Q: What does ML-r2SCAN+rVV10 give for Al-Mg-B-O glass (cation ratio Al:Mg:B = 54:32:14) (remark: a learned potential made the glass)?
A: The mass per unit volume is 2.91 g cm⁻³.

Q: What does ML-HSE06 + SOC give for the junction between In0.75Al0.25As0.375P0.625 and In0.5625Al0.125Ga0.3125As0.5Sb0.5, strained to In0.5Al0.5As (001) (remark: this method failed a lab check)?
A: The hole barrier from the first layer into the second layer is -0.91 eV.

Q: What does ML-r2SCAN meta-GGA give for SrZn2GaSc in I4mm?
A: The unscreened plasma frequency is 4.07 eV.

Q: What does ML-r2SCAN meta-GGA give for Ba6Ga5O in R-3c?
A: The B_0 is 31.2 GPa.

Task: estimate the ML-r2SCAN+rVV10 with HSE06 band edges result for a cubic SrTiO3 (100)/monoclinic BiVO4 (010) stack.
Answer: hole barrier from the film into the substrate 0.28 eV

Q: What does ML-r2SCAN+rVV10 give for LaY3S6(001) surface in P21/m, #11?
A: The ionisation energy is 5.67 eV.

Task: estimate the ML-HSE06 on a learned potential's paths result for scandium vacancy diffusion in ScCoO3 perovskite (ion charge: 3, path: the easiest).
Answer: E_mig 2.39 eV

Q: What does an ML model of the study of adsorption in HSE06+D4 (starting from r2SCAN's structures) give for the (010) surface of NbFePd2 in Cmcm?
A: The CO adsorption energy (HSE06+D4) is -1.63 eV.